# Machine-learning estimates for real and hypothetical materials (not calculations)

ML-r2SCAN meta-GGA run on Mg3CaS4 (#6) finished: ε∞ (r2SCAN) = 4.12
ML-r2SCAN meta-GGA run on TiCoSb (titanium cobalt antimonide) (#216) finished: electronic dielectric constant = 18.5